Approximate values from a learned model (not first-principles results).

Q: What does ML-r²SCAN give for a-B–Si–Zr–O (15.4 at.% B, 12.9 at.% Si, 7.5 at.% Zr and 64.1 at.% O) (remark: a learned potential made the glass)?
A: The low-frequency dielectric constant is 6.06.

Q: What does ML-r²SCAN give for amorphous B95P5 oxynitride with 34% N (remark: a learned potential made the glass)?
A: The low-frequency dielectric constant is 4.23.

Task: estimate the ML-r²SCAN result for a-InGeTeSe (atomic ratio In:Ge:Te:Se = 11:29:25:35) (remark: a learned potential made the glass).
Answer: low-frequency dielectric constant 19.6

Task: estimate the ML-r²SCAN result for a-SiB0.821N0.744 (ρ = 2.261 g/cm³) (remark: a learned potential made the glass).
Answer: low-frequency dielectric constant 13.1

Q: What does ML-r²SCAN give for amorphous C60Te28Zr8Mg4 oxide (remark: a learned potential made the glass)?
A: The low-frequency dielectric constant is 11.1.

Q: What does ML-r²SCAN give for a-B–In–O (20.8 at.% B, 19.2 at.% In and 60 at.% O) (remark: a learned potential made the glass)?
A: The low-frequency dielectric constant is 10.0.

Q: What does ML-r²SCAN give for amorphous Ta44Si29Ba27 oxynitride with 15% N (remark: a learned potential made the glass)?
A: The low-frequency dielectric constant is 13.3.

Q: What does ML-r²SCAN give for amorphous In65Zn19Ge10Sn6 oxide (remark: a learned potential made the glass)?
A: The low-frequency dielectric constant is 15.0.

Q: What does ML-r²SCAN give for a-SiNOH (atomic ratio Si:N:O:H = 28:20:7:45, ρ = 2.102 g/cm³) (remark: a learned potential made the glass)?
A: The low-frequency dielectric constant is 5.36.

Task: estimate the ML-r²SCAN result for amorphous Sn45Ti36Ga19 oxide (remark: a learned potential made the glass).
Answer: low-frequency dielectric constant 17.1

Task: estimate the ML-r²SCAN result for a-Y–Al–Zr–O (15.5 at.% Y, 11.7 at.% Al, 10.6 at.% Zr and 62.1 at.% O) (remark: a learned potential made the glass).
Answer: low-frequency dielectric constant 17.3

Task: estimate the ML-r²SCAN result for amorphous Si45Al40Ni15 oxynitride with 40% N (remark: a learned potential made the glass).
Answer: low-frequency dielectric constant 8.4

Task: estimate the ML-r²SCAN result for a-Ti–Zn–O (24.2 at.% Ti, 13.6 at.% Zn and 62.1 at.% O) (remark: a learned potential made the glass).
Answer: low-frequency dielectric constant 25.8

Q: What does ML-r²SCAN give for a-Ge–O–N (37 at.% Ge, 40.9 at.% O and 22 at.% N) (remark: a learned potential made the glass)?
A: The low-frequency dielectric constant is 8.6.

Q: What does ML-r²SCAN give for amorphous N58Ta33H9 at 2.571 g/cm³ (remark: a learned potential made the glass)?
A: The low-frequency dielectric constant is 18.5.

Q: What does ML-r²SCAN give for a-Ta–B–O (23.3 at.% Ta, 7.4 at.% B and 69.3 at.% O) (remark: a learned potential made the glass)?
A: The low-frequency dielectric constant is 15.1.

Task: estimate the ML-r²SCAN result for amorphous Al40Y34Zr26 oxide (remark: a learned potential made the glass).
Answer: low-frequency dielectric constant 16.1

Task: estimate the ML-r²SCAN result for a-Si–P–Ba–O (28.1 at.% Si, 3.3 at.% P, 2 at.% Ba and 66.6 at.% O) (remark: a learned potential made the glass).
Answer: low-frequency dielectric constant 4.58

Task: estimate the ML-r²SCAN result for a-In–Hf–Zn–Sn–O (16.3 at.% In, 11.3 at.% Hf, 8.6 at.% Zn, 2.7 at.% Sn and 61.1 at.% O) (remark: a learned potential made the glass).
Answer: low-frequency dielectric constant 16.8

Q: What does ML-r²SCAN give for a-InGeSe (atomic ratio In:Ge:Se = 7:19:74) (remark: a learned potential made the glass)?
A: The low-frequency dielectric constant is 9.6.

Task: estimate the ML-r²SCAN result for a-La–Ti–Hf–O (17.8 at.% La, 10.9 at.% Ti, 7.6 at.% Hf and 63.7 at.% O) (remark: a learned potential made the glass).
Answer: low-frequency dielectric constant 23.4

Q: What does ML-r²SCAN give for amorphous Sc95Zr5 oxide (remark: a learned potential made the glass)?
A: The low-frequency dielectric constant is 20.6.

Q: What does ML-r²SCAN give for a-Si–Al–Zr–Y–O–N (25.1 at.% Si, 5.8 at.% Al, 5 at.% Zr, 2.7 at.% Y, 38 at.% O and 23.3 at.% N) (remark: a learned potential made the glass)?
A: The low-frequency dielectric constant is 9.3.

Q: What does ML-r²SCAN give for a-Mg–B–O–N (37.7 at.% Mg, 11.9 at.% B, 39.8 at.% O and 10.6 at.% N) (remark: a learned potential made the glass)?
A: The low-frequency dielectric constant is 9.1.

Task: estimate the ML-r²SCAN result for a-GeAsSe (atomic ratio Ge:As:Se = 10:38:52) (remark: a learned potential made the glass).
Answer: low-frequency dielectric constant 10.6

Q: What does ML-r²SCAN give for a-GeTeSe (atomic ratio Ge:Te:Se = 19:55:26) (remark: a learned potential made the glass)?
A: The low-frequency dielectric constant is 19.5.

Q: What does ML-r²SCAN give for a-In–Ti–Y–O (16.9 at.% In, 16.2 at.% Ti, 3.7 at.% Y and 63.2 at.% O) (remark: a learned potential made the glass)?
A: The low-frequency dielectric constant is 21.5.

Q: What does ML-r²SCAN give for amorphous Zn63W23Ge9Ga5 oxide (remark: a learned potential made the glass)?
A: The low-frequency dielectric constant is 12.2.

Q: What does ML-r²SCAN give for a-Ta–W–Nb–O (13.6 at.% Ta, 9.3 at.% W, 4.4 at.% Nb and 72.8 at.% O) (remark: a learned potential made the glass)?
A: The low-frequency dielectric constant is 16.2.

Task: estimate the ML-r²SCAN result for a-NiSe4 (remark: a learned potential made the glass).
Answer: low-frequency dielectric constant 10.6

Q: What does ML-r²SCAN give for a-Ge–Y–O (26.1 at.% Ge, 8.7 at.% Y and 65.2 at.% O) (remark: a learned potential made the glass)?
A: The low-frequency dielectric constant is 10.0.

Task: estimate the ML-r²SCAN result for a-InPS (atomic ratio In:P:S = 15:33:52) (remark: a learned potential made the glass).
Answer: low-frequency dielectric constant 12.4